Estimates, from a fitted model

# ML-estimated ion-clamped dielectric constant; ML-estimated band gap [electron volts]
Gd₀.₇₅Y₁.₂₅O₃ 3.73 5.5
Y₂C₃N₆ 3.89 4.1
HgBaK₈GeS₈ 3.72 2.8
bismuth mononitride (BiN) 15.2 0.41
Bi₂S₀.₄Te₂.₆ 29.7 0.24
InCd₃AgS₅ 5.6 2.0